All results below come from a machine-learned surrogate that estimates what the named method would give; none is a calculation or measurement. Some random noise has been added.

Modelling the first-neighbour pair formed by an extra Ti atom between lattice sites and Ba substituting for Sn in SnO with ML-predicted HSE06, one finds that the binding energy (energy released when two neutral defects form a neutral pair) is about 0.72 eV.
The ML-predicted r2SCAN prediction for the relaxed adhesion energy (work per area to split the interface, minimized over which surface keeps the impurity) of Sb(0001) on WO2(111) (tugarinovite structure) with a sheet density of 3.6e14 Si atoms per cm² between them (remark: not checked against measurements) is 0.6 J/m2.
If you need the separation energy per unit area (after relaxation, impurity kept on the side that minimizes the energy) for Na(110) deposited over Cl at a coverage of 1/4 ML on TaN-ended TaN(0001) (ε-TaN structure) (remark: this method has passed no lab check, and failed one on pairs that react), ML-predicted r2SCAN+rVV10 gives about 2.2 J/m².
We consider a single Cr interstitial in the first coordination shell of Li occupying one C site in diamond (remark: all defects neutral), for which the ML-predicted HSE06 binding energy is 8.4 eV.
Result for Co at an interstitial site with one Fe atom in place of a host Ge atom as its nearest neighbour in Ge, ML-predicted HSE06 level, pair stabilization energy (energy saved by combining two neutral defects into a neutral complex): 1.4 eV.
Our ML-predicted r2SCAN estimate of the work of separation for Mo(110) deposited over 0.86 ML of S on Co-ended CoSi(111) (FeSi structure) (remark: not checked against measurements) is 1.1 J/m2.
Question: For an interstitial F atom and substitutional Ba on the B site in adjacent positions in the bulk hexagonal BN lattice (remark: all defects neutral), what is the binding energy in ML-predicted HSE06? Answer: about 1.73 eV.
The ML-predicted r2SCAN+rVV10 relaxed interfacial work of separation for Sn(100) on antifluorite-type Li2O(111) with H at a dose of 9.4e14 cm^-2 where the two meet (remark: this method failed a lab check: a work of adhesion's change between two substrates) is 0.3 J/m2.
With ML-predicted r2SCAN, the relaxed separation energy per unit area for the Ga(010)/WSi2(001) (molybdenum disilicide structure) boundary decorated with 2.2e14 atoms/cm² of F (remark: not checked against measurements) is 1.5 J/m2.
With exchange and correlation described by ML-predicted r2SCAN, the interface segregation energy (referenced to the dopant inside the semiconductor, negative if the best interface site attracts it) for one Te atom in place of a host Ge atom at the junction of Pt2Ge (Fe2P type) and Ge(111) (remark: an idealized interface) is -1.72 eV.
Result for the B2V complex in silicon, ML-predicted HSE06 level, overall cluster binding energy (all species neutral, positive when more stable than the fully separated parts): 1.1 eV.
For reference, the ML-predicted HSE06 interstitial trapping energy for the complex formed when interstitial N joins a single Mg3V defect in Si (remark: all defects neutral) is 4.0 eV.
For a system consisting of Sb on a host lattice site located at the SiGe(001)/amorphous Y2O3 boundary (remark: an idealized interface; a learned potential made the glass), the ML-predicted r2SCAN interfacial dopant segregation energy is -0.33 eV.
[ML-predicted r2SCAN] The interfacial dopant segregation energy for the Al interstitial in the interfacial region of Ga (α-gallium)/Si(111) (remark: an idealized interface) is about -2.0 eV.
Within the ML-predicted HSE06 approximation, the pairing energy (isolated neutral defects minus neutral pair, positive if bound) for the Li_Ge substitutional defect in the first coordination shell of a single vanadium atom replacing Ge in SiGe takes the value about 1.5 eV.
According to ML-predicted r2SCAN, the work of separation (relaxed separated slabs minus the joined interface, per unit area, with the impurity on its preferred side) for TiAl(101) in contact with Hf-ended SrHfO3(010) (orthorhombic perovskite structure) across an interface containing 2.5 B atoms per square nanometre (remark: not checked against measurements) equals 1.2 J/m².
Estimated impurity-modified work of separation for Mg(0001)/rock salt-type MgO(001) with Mn at a dose of 1.1e15 cm^-2 between film and substrate (remark: this method failed a lab check: a work of adhesion's change between two substrates) (ML-predicted r2SCAN+rVV10): 1.0 J/m².
